Estimated by a model fitted to DFT

| Crystal | Symmetry | Case | Functional | Remark | Result |
|---|---|---|---|---|---|
| wurtzite GaN | P63mc | nearest-neighbor pair of an Y atom occupying a Ga site and C replacing a Ga atom | ML-HSE06 | - | binding energy (positive if they attract) (C_Ga(+1) + Y_Ga(0) + e⁻ → C_Ga–Y_Ga(0)) 0.75 eV |
| 4H-SiC | - | nearest-neighbor pair of a carbon vacancy and silicon in place of one carbon atom | ML-estimated HSE06 | shallow levels aren't counted | -1/-2 transition level relative to the CBM (downward) 0.4 eV |
| monoclinic HfO2 | - | interstitial C next to interstitial Fe | estimated HSE06 | shallow levels aren't counted | charge transition level (+6/+5) below the conduction band minimum 3.96 eV |
| α-quartz SiO2 | - | 1NN complex of Re on the Si sublattice with I on the O sublattice | ML-HSE06 | - | binding energy associated with I_O(0) + Re_Si(0) → I_O–Re_Si(0) 2.27 eV |
| wurtzite AlN | - | nearest-neighbor pair of an extra, interstitial beryllium atom and a vacancy on the nitrogen site | ML-predicted HSE06 | shallow levels aren't counted | energy of the +1/0 transition above the valence band top 3.98 eV |
| alpha-Al2O3 | R-3c | Be on Al's site next to Mo on Al's site | ML-estimated HSE06 | - | E_B (neutral) 3.95 eV |
| ZrSiO4 | I41/amd | C-on-Si substitution immediately neighbouring the Y-on-Si substitution | ML-HSE06 | - | association energy for C_Si(0) + Y_Si(-1) → C_Si–Y_Si(-1) 0.68 eV |
| ZrO2 | - | W in interstitial configuration carrying total charge +3, tetragonal | estimated HSE06 | - | activation energy for migration 2.25 eV |
| 2H-MoS2 | P63/mmc | one Ni atom in place of a host Mo atom paired with Sr on the Mo sublattice at nearest-neighbour distance | surrogate HSE06 | - | stabilization energy of the pair in Ni_Mo(-1) + Sr_Mo(-2) → Ni_Mo–Sr_Mo(-3) -0.06 eV |
| HfZrO4 | Pc | Ti_Hf-Na_i complex, an ordered alloy | estimated HSE06 | - | binding energy (attraction positive) for Ti_Hf(+1) + Na_i(+1) → Ti_Hf–Na_i(+2) 0.29 eV |
| In2O3 | Ia-3 | interstitially diffusing W carrying total charge +4, bixbyite | estimated r2SCAN | - | activation energy for migration 1.69 eV |
| Si | Fd-3m | Cr hopping via vacancies, diamond-cubic, on Si's site, paired with a vacancy of Si, charge +1 | ML-estimated HSE06 | - | hopping barrier for long-range diffusion 1.57 eV |
| zinc-blende InP | - | O on P's site next to Si on P's site | ML-HSE06 | - | charge-conserving binding energy for O_P(+1) + Si_P(-1) → O_P–Si_P(0) 0.42 eV |
| zinc-blende GaAs | - | Sn_Ga-Cl_i pair | ML-estimated HSE06 | - | pair binding energy at total charge +2 -0.31 eV |
| B4 ZnO | - | Be_Zn-P_O pair | ML-HSE06 | shallow levels aren't counted | thermodynamic +5/+4 level above the valence band 0.17 eV |
| α-CaF2 | - | single N atom replacing F immediately neighbouring one Re atom in place of a host Ca atom | surrogate HSE06 | - | pair binding energy at total charge -3 0.21 eV |
| BAs | - | Na(B) diffusing via V(B) in charge state +1, zinc-blende | ML-predicted HSE06 | - | hopping barrier for long-range diffusion 3.49 eV |
| Ga2O3 | C2/m | interstitial Te atom in the +2 charge state, β-phase | surrogate HSE06 | - | activation energy for migration 0.71 eV |
| MgO | - | C in interstitial configuration carrying total charge +2, rock-salt | surrogate r2SCAN | - | energy barrier for diffusion (excluding formation) 1.76 eV |
| cubic AlAs | - | nearest-neighbor pair of Ga in place of one Al atom and C substituting for As | ML-predicted HSE06 | - | association energy for C_As(-1) + Ga_Al(0) → C_As–Ga_Al(-1) -0.02 eV |
| α-quartz GeO₂ | #152 | interstitial vanadium diffusion, triply positive | surrogate r²SCAN | - | migration barrier 0.94 eV |
| rutile SnO2 | P42/mnm | nearest-neighbor pair of a La_Sn substitution and chlorine on the oxygen site | ML-estimated HSE06 | shallow levels aren't counted | E(+3/+1) − E_VBM 0.27 eV |
| zinc-blende ZnS | - | Y_Zn-H_i pair | estimated HSE06 | - | binding energy (positive if they attract) (Y_Zn(+1) + H_i(+1) → Y_Zn–H_i(+2)) -0.18 eV |
| β-Si3N4 | - | C on N's site next to Mg on Si's site | surrogate HSE06 | - | binding energy of the complex formed via C_N(+1) + Mg_Si(0) + h⁺ → C_N–Mg_Si(+2) 2.73 eV |
| ZnTe | F-43m | I migration by the interstitial mechanism, zinc-blende, charge +1 | estimated HSE06 | - | diffusion barrier 0.77 eV |
| zinc-blende SiGe | F-43m | sulfur replacing a germanium atom beside phosphorus in place of one germanium atom, an ordered alloy | ML-predicted HSE06 | - | binding energy (positive if they attract) (P_Ge(+1) + S_Ge(+1) → P_Ge–S_Ge(+2)) -0.12 eV |